README: all listed values are machine-learned estimates of what the stated method would give and should not be cited as calculations or measurements. Some random noise has been added.

Here the defect binding energy (pair and separate parts all uncharged, positive means bound) for a defect pair in germanium with one B atom in place of a host Ge atom next to one Zr atom in place of a host Ge atom is given by ML-estimated HSE06 as 1.1 eV.
In this work, the defect binding energy (pair and separate parts all uncharged, positive means bound) for a complex of a single Fe atom replacing Si and the F_Si substitutional defect at nearest-neighbour separation in silicon at the ML-estimated HSE06 level is 2.1 eV.
The predicted pair dissociation energy (energy needed to split the neutral pair into isolated neutral defects) for the first-neighbour pair formed by Na at an interstitial site and Pt occupying one Ge site in germanium, using ML-estimated HSE06, is 1.40 eV.
Here the incremental binding energy (separate cluster and interstitial minus the combined complex, all neutral) for Ge (Fd-3m) containing one S atom in an interstitial position attached to the vacancy-centred Te3V cluster is given by ML-estimated HSE06 as 1.3 eV.
The short answer is that the ML-estimated HSE06 pairwise binding energy for Y at a site normally held by Ge as a nearest neighbour of substitutional Zr on the Ge site in SiGe (F-43m) (remark: all defects neutral) is 1.4 eV.
Property: capture energy (drop in energy on adding one neutral interstitial to the neutral cluster); system: a single Ti interstitial held at a vacancy with three Be on neighbouring lattice sites in germanium; ML-estimated HSE06 value: about 1.89 eV.
Q: What is the ML-estimated HSE06 complex binding energy (sum of the two neutral formation energies minus that of the neutral pair) for S occupying one Si site next to a single C atom replacing Si in SiGe, ordered as zinc blende (the real alloy is random)? A: 0.8 eV.
Applied to Ru at a site normally held by Si and the Nb interstitial on neighbouring sites in silicon, ML-estimated HSE06 gives the binding energy (energy released when two neutral defects form a neutral pair) as 1.59 eV.
With ML-estimated HSE06, the binding energy for the H interstitial paired with interstitial Zr at nearest-neighbour distance in Si (remark: all defects neutral) is about 1.5 eV.
Within ML-estimated HSE06, the binding energy (energy released when two neutral defects form a neutral pair) for the Fe_Ge substitutional defect and substitutional Nb on the Si site on neighbouring sites in SiGe (F-43m) comes to 2.5 eV.
With the ML-estimated HSE06 functional, the incremental interstitial binding energy for a single Mn interstitial held at a cluster of one Al substituted next to a vacancy in silicon (remark: all defects neutral) works out to 2.7 eV.
